Estimated by a model fitted to DFT

## 2H-MoS2, 1NN complex of Fe at an interstitial site with the Cl-on-S substitution
ML-predicted HSE06 results
remark: shallow levels aren't counted
location of ε(+2/+1) above the valence band edge: 0.27 eV

## zinc-blende InP (F-43m), P on In's site next to W on In's site
ML-predicted HSE06 results
binding energy, neutral complex from neutral partners: 0.64 eV

## zinc-blende GaP, interstitially diffusing Ru, q = +1
ML-HSE06 results
migration barrier: 0.9 eV

## zircon, ZrSiO4, complex of one La atom in place of a host Si atom and an extra O atom between lattice sites at nearest-neighbour separation
ML-estimated HSE06 results
remark: shallow levels aren't counted
(+1/0) level measured from the valence band maximum: 1.25 eV

## wurtzite GaN, Li occupying one Ga site directly beside a vacancy left by a missing Ga atom
ML-HSE06 results
energy gain upon Li_Ga(-2) + v_Ga(-2) → Li_Ga–v_Ga(-4): -1.28 eV

## monoclinic Ga2O3, 1NN complex of an extra Cr atom between lattice sites with the H interstitial
ML-HSE06 results
charge-conserving binding energy for Cr_i(0) + H_i(+1) → Cr_i–H_i(+1): 0.41 eV

## bulk hexagonal BN, nearest-neighbor pair of S substituting for N and P replacing a B atom
ML-estimated HSE06 results
remark: shallow levels aren't counted
transition level above valence band (+1/0): 3.75 eV

## InGaZnO4 (P2/m), Cd on Zn's site next to W on Ga's site, an ordered alloy
surrogate HSE06 results
pair binding energy at total charge +2: 0.1 eV

## 4H-SiC, nearest-neighbour pair of one P atom in place of a host Si atom and one S atom in place of a host Si atom
surrogate HSE06 results
binding energy at E_F = mid-gap: -0.66 eV

## HfO2 (P21/c), Hf-site In with an adjacent Hf vacancy with charge -5, monoclinic
ML-HSE06 results
migration barrier: 2.4 eV

## MgO (Fm-3m), complex of a Ge atom occupying a Mg site and a V_O vacancy
surrogate HSE06 results
binding energy at E_F = the valence band's top: -1.61 eV

## wurtzite AlN, As_N-Fe_Al complex
ML-HSE06 results
binding energy (positive if they attract) (As_N(+3) + Fe_Al(+1) → As_N–Fe_Al(+4)): 0.92 eV

## zinc-blende GaAs, interstitial K directly beside the Ga monovacancy
surrogate HSE06 results
energy lowering upon pairing, v_Ga(-1) + K_i(+1) → v_Ga–K_i(0): 0.76 eV

## monoclinic ZrO2, C_Zr-Zr_i pair
surrogate HSE06 results
binding energy of the complex formed via C_Zr(-4) + Zr_i(0) → C_Zr–Zr_i(-4): 4.19 eV

## YOF (R-3m), vanadium migration by the interstitial mechanism, rhombohedral, charge +1
estimated HSE results
migration barrier: 1.88 eV

## Y2O3, S_O–V_O pair in the 0 charge state, bixbyite
surrogate r2SCAN results
migration enthalpy: 2.79 eV

## wurtzite BeO, 1NN complex of the C_Be substitutional defect with one Br atom in place of a host O atom
surrogate HSE06 results
remark: shallow levels aren't counted
+1/-1 thermodynamic level (from VBM): 6.13 eV

## wurtzite ZnO (P63mc), complex of C at a site normally held by O and the Cu_Zn substitutional defect at nearest-neighbour separation
surrogate HSE06 results
remark: shallow levels aren't counted
+3/+2 charge-state transition energy above the VBM: 0.53 eV

## hexagonal La2O3, Fe_La-Na_i pair
ML-estimated HSE06 results
binding energy of the -1 complex: 0.78 eV

## α-Al2O3, vacant Al site paired with a Cu interstitial
ML-estimated HSE06 results
complex binding energy, v_Al(-3) + Cu_i(+1) → v_Al–Cu_i(-2): 2.81 eV

## diamond, Si on C's site next to interstitial Mn
ML-predicted HSE06 results
remark: shallow levels aren't counted
0/-1 level relative to the VBM: 4.76 eV

## tungstenite (WS2) (P63/mmc), Ca_W-Ga_W pair
surrogate HSE06 results
binding energy when E_F lies at mid-gap: 0.02 eV

## zinc-blende ZnSe, P(i), q = 0
ML-predicted r2SCAN results
long-range migration barrier: 0.63 eV

## silicon, Ni_i-O_i complex
ML-HSE06 results
fixed-charge binding energy (q = 0): 0.36 eV

## TiO2 (I41/amd), migration of interstitial gallium, anatase, charge +1
ML-predicted r2SCAN results
kinetic barrier to long-range diffusion: 0.96 eV

## diamond-cubic Ge (Fd-3m), interstitial Li next to interstitial Li
ML-HSE06 results
remark: shallow levels aren't counted
transition level above valence band (+2/0): 0.63 eV

## zinc-blende SiGe, F on Ge's site next to Sr on Ge's site, an ordered alloy
estimated HSE06 results
remark: shallow levels aren't counted
+1/0 level relative to the VBM: 0.63 eV

## zinc-blende GaSb (F-43m), interstitial Cu atom and one H atom in an interstitial position side by side
surrogate HSE06 results
binding energy (positive if they attract) (Cu_i(+1) + H_i(+1) → Cu_i–H_i(+2)): -0.07 eV

## sinoite (Si2N2O), single Ca atom replacing Si paired with one S atom in place of a host N atom at nearest-neighbour distance
estimated HSE06 results
remark: shallow levels aren't counted
ε(0/-1) above the valence band maximum: 1.78 eV

## litharge-type SnO, single K atom replacing Sn and Cr at an interstitial site side by side
ML-HSE06 results
remark: shallow levels aren't counted
E_C − ε(+2/+1): 0.23 eV

## α-quartz SiO2, Cd_Si-Na_i complex
estimated HSE06 results
remark: shallow levels aren't counted
transition level above valence band (+1/0): 0.84 eV

## rutile GeO2 (P42/mnm), complex of a Zn_Ge substitution and interstitial germanium
surrogate HSE06 results
remark: shallow levels aren't counted
ε(+2/0) − E_V: 3.17 eV